# Output of a DFT surrogate for materials that may not exist

With ML-r2SCAN+rVV10, we obtain for KNiS (potassium nickel sulfide) (C2/m) a plasma frequency of 2.01 eV.